| compound | theory | interfacial energy γ [J/m²] |
|---|---|---|
| ScNiSi/GaN (0001) metal-semiconductor junction | ML-DFT (r2SCAN) | 0.53 |
| NiZn/AlGaN₂ (0001̄) metal-semiconductor junction | ML-DFT (r2SCAN) | 1.85 |
| Nb₃Ga₂/GaAs (110) metal-semiconductor junction | ML-DFT (r2SCAN) | 1.08 |
| TiSi/ZnO (0001̄) metal-semiconductor junction | ML-DFT (r2SCAN) | -1.69 |
| Y₅Sn₃/ZnO (0001) metal-semiconductor junction | ML-DFT (r2SCAN) | -4.13 |
| PdBi₂/AlN (0001) metal-semiconductor junction | ML-DFT (r2SCAN) | 2.11 |
| La/ZnSe (001) metal-semiconductor junction | ML-DFT (r2SCAN) | -4.34 |
| Ti₃SiC₂/InAlP₂ (001) metal-semiconductor junction | ML-DFT (r2SCAN) | -0.96 |